Machine-learning estimates, not calculations

compound  symmetry  case  theory  result
monoclinic HfO2  -  Sn on the Hf site next to a Hf_i interstitial  ML-HSE06  binding energy (positive if they attract) (Sn_Hf(0) + Hf_i(+2) → Sn_Hf–Hf_i(+2)) 1.43 eV
α-quartz SiO2  P3221  Hf substituting for Si next to Zn on the Si site  ML-HSE06  binding energy of the complex formed via Hf_Si(0) + Zn_Si(-1) → Hf_Si–Zn_Si(-1) 0.42 eV